Estimates for ideal, clean interfaces

With ML-r2SCAN+rVV10, we obtain for Ccce AuSn4(001) on R-3m Th3N4(0001) (remark: this method failed a lab check: work of separation) an interface separation energy of 1.01 J m⁻².
With ML-r2SCAN+rVV10, we obtain for Fd-3m HfW2(110) on R-3m RbNdSe2(10-14) (remark: this method failed a lab check: work of separation) an interface separation energy of 1.7 J m⁻².